Neural-network predictions (not simulated directly)

- tantalum lithium oxide Ta2LiO6 in #162: ML-DFT-r2SCAN predicted bandgap 0.00 eV
- CuAu(101) on HfO2(101) (tetragonal zirconia structure): ML-r2SCAN+rVV10 (remark: this method failed a lab check) ideal work of separation 0.84 J/m2
- As(0001)/1L TiS3: ML-r2SCAN+rVV10 with HSE06 band edges (remark: this method failed a lab check) n-type Schottky barrier 0.28 eV
- SmZn3Fe2Ir16 intermetallic in #164, (21-31) facet: ML-DFT-r2SCAN vacuum work function 4.73 eV
- Al(001)–Mo2C(111) (ζ-Fe2N structure) interface: ML-r2SCAN+rVV10 (remark: this method failed a lab check) ideal work of separation 3.31 J/m2
- barium yttrium scandium oxide Ba3YScO12 in #148: ML-DFT-HSE06 predicted bandgap 4.76 eV
- calcium lanthanum nickel germanide CaLaNi2Ge2 in #164: ML-DFT-r2SCAN predicted bandgap 0.00 eV
- vanadium sesquisulfide in #182: ML-DFT-r2SCAN electron effective mass 2.8 m₀
- Al4 As4 Te1 Zn1 (010) surface in #36: an ML model of the study of adsorption in HSE06+D4 (starting from r2SCAN's structures) CO adsorption energy (HSE06+D4) -0.54 eV
- Ba0.5Pb0.5ZrO3/Ba0.5Sr0.5HfO3 heterojunction, coherently strained to (001)-oriented SrHf0.5Sn0.5O3: an ML model of a dielectric-dependent hybrid + spin-orbit coupling (remark: this method failed a lab check) hole barrier from Ba0.5Pb0.5ZrO3 into Ba0.5Sr0.5HfO3 1.01 eV
- Cu(001)–Li2SiO3(100) (lithium metasilicate structure) interface: ML-r2SCAN+rVV10 with HSE06 band edges n-type Schottky barrier 3.16 eV
- cubic CaTe(100)/tetragonal BaTiO3(210): ML-r2SCAN+rVV10 with HSE06 band edges hole barrier from CaTe into BaTiO3 2.52 eV